Neural-network predictions for real and hypothetical materials

- LaTiNbO6 [Cmc21]: ML-r²SCAN estimated band gap E$_{g}$ 3.28 eV
- Ni$_{3}$SbSe$_{4}$ [Pmn2$_{1}$, orthorhombic], neutral nickel monovacancy (V$_{\mathrm{Ni}}$), Ni-rich: ML-r²SCAN E$_{form}$ 0.19 eV
- Al$_{2}$Mg$_{2}$B$_{4}$C$_{2}$O [Cmc2$_{1}$, orthorhombic]: ML-HSE estimated band gap E$_{g}$ 0.41 eV
- C15 Laves phase Pt$_{2}$Ba, Ba_Pt + Pt_Ba antisite pair, charge: 0: ML-r²SCAN formation energy of a close antisite pair 4.46 eV